Output of a DFT surrogate for possibly hypothetical materials (not first-principles results):

ML-DFT (r2SCAN) predicts that HfSnOsO6 [P3, #143] has a unscreened plasma energy of free electrons of 1.1 eV.
ML-r²SCAN with HSE06's shift predicts that non-crystalline Al0.38B0.25Zr0.2Mg0.17O1.34N0.117 (remark: a learned potential made the glass; this method failed a lab check) has a refractive index at 633 nm of 1.80.
ML-DFT (r2SCAN) predicts that Sr2Pt2Cu [Immm, #71] has an absorption of a small sphere in water (700 to 1350 nm) of 8.1 μm²/μm³.
ML-hybrid DFT (HSE06) predicts that the (111) surface of La2ScCrS6 [P21/c] (from the bulk band edges) has an electron affinity of 4.3 eV.
ML-DFT (r2SCAN) gives Mg3Fe2Zn [P4/mmm] a reflectance (450 nm) of 63 %.
ML-r²SCAN with HSE06 band edges gives S vacancy in CsCdAgSnS4 [Amm2] (in the growth that favours it most) (remark: further charges may be stable) a formation energy with Fermi level at valence band top (charge +2) of 0.2 eV.
ML-DFT (r2SCAN) predicts that SrRbPtSn2 [I-4m2] has an interband ε2 (1 eV) of 13.
ML-DFT (r2SCAN) gives a-Co74B16P10 (remark: a learned potential made the glass) a mean bond length of 2.41 Å.
ML-DFT (r2SCAN) gives Mg10Sn2Pt3O20 [P21/c] a highest longitudinal phonon frequency at gamma of 741 cm-1.
ML-hybrid DFT (HSE06) gives a Li dopant on a Cd site in Ag2CdSiPt2S2 [Fmm2, #42] (remark: further charges may be stable) a transition level below conduction band (0/-1) of 0.7 eV.
ML-r²SCAN+rVV10 shifted to the HSE06 gap predicts that C12H23NO6 [P1, #1] has a birefringence at long wavelengths of 0.05.
ML-DFT (r2SCAN) predicts that Zr6Ti4Sn3N2O9 [I4/mmm, #139] has a colour CIELAB (L*) of 73.
ML-r²SCAN+U and PBEsol+U gives LiBaInCl6 [P-31c, #163] a strongest infrared line's intensity of 582 km/mol.
ML-hybrid DFT (HSE06) predicts that YVO4 [P21/c, #14] has a birefringence of 0.09.
ML-r²SCAN shifted to the HSE06 gap with spin–orbit coupling predicts that SnI2 [P3m1] has a refractive index at 589 nm (across c) of 3.1.
ML-DFT (r2SCAN) predicts that ZnTiO3 [R3c, #161] has a vibrational free energy (200 K) of 56 meV/atom.
ML-DFT (r2SCAN) gives CaZnIn3C [Cmcm, #63] a reflectance (650 nm) of 60 %.
ML-r²SCAN+rVV10 gives In5CS2N2F [C2, #5] (300 K) a lattice thermal diffusivity of 2.6 mm²/s.
ML-r²SCAN+rVV10 predicts that P63/mmc Nb2AlC(0001) on P-6m2 ZrTe(11-20) has a contact potential of 1.1 eV.
ML-r²SCAN with HSE06 band edges predicts that Co on Zr's site in Ba7Zr(BO3)6 [R-3] (in the growth that favours it most) (remark: further charges may be stable) has a formation energy with Fermi level at valence band top (charge +1) of 0.8 eV.
ML-DFT (r2SCAN) predicts that Ag4Cu8Sb [Pmm2, #25] has a states at Fermi level with spin-orbit coupling of 0.28 per eV per atom.
ML-DFT (r2SCAN) gives ZrCo2Ba5 [I4/mmm, #139] a width of hyperbolic range of 0.00 eV.
ML-DFT (r2SCAN) gives MgSn6 [P4/mmm, #123] a reflectance (650 nm) of 79 %.
ML-DFT (r2SCAN) gives CaRu2SnS6 [R3, #146] an electron polaron binding of 12 meV.